Estimated by a model fitted to DFT

- NbB₂(10-11) [P6/mmm]/FeRh(110) [Pm-3m]: ML-estimated r2SCAN+rVV10 work of separation (WoS) 4.1 J/m²
- Pm-3m FeNi3(111) on Pm-3m CuAu3(111): ML-estimated r2SCAN+rVV10 work of separation (WoS) 3.2 J/m²
- Gd₃NbO₇(100) [Cmcm]/ScTaO₄(110) [P2/c]: ML-estimated r2SCAN+rVV10 work of separation (WoS) 2.1 J/m²
- Ti₂GaN(10-10) [P6₃/mmc]/TiH₂(112) [I4/mmm]: ML-estimated r2SCAN+rVV10 work of separation (WoS) 1.5 J/m²
- Sr(001) on a corundum-structured Al₂O₃(01−12) substrate: ML-estimated r2SCAN+rVV10 (remark: this method failed a lab check: a work of adhesion's change between two substrates) interfacial cleavage energy 0.9 J/m²
- Fm-3m KCl(110) on F-43m GaSb(110): ML-estimated r2SCAN+rVV10 work of separation (WoS) 0.5 J/m²
- P63/mmc Mg(10-11) on Ccce AuSn4(001): ML-estimated r2SCAN+rVV10 work of separation (WoS) 1.3 J/m²
- NiB(110) [Cmcm]/ScTe(10-10) [P6₃/mmc]: ML-estimated r2SCAN+rVV10 work of separation (WoS) 1.7 J/m²
- P42/mnm IrO2(100) on I-42m Zr3GeO8(101): ML-estimated r2SCAN+rVV10 (remark: this method failed a lab check: work of separation) work of separation (WoS) 2.7 J/m²
- GaS(0001) [P6₃/mmc]/MgSiAs₂(100) [I-42d]: ML-estimated r2SCAN+rVV10 work of separation (WoS) 0.3 J/m²
- BP(111)B [F-43m]/PrCuS₂(001) [P2₁/c]: ML-estimated r2SCAN+rVV10 work of separation (WoS) 1.1 J/m²
- P63/mmc Sr(10-11) on Pm-3n Mo3Ga(110): ML-estimated r2SCAN+rVV10 work of separation (WoS) 2.4 J/m²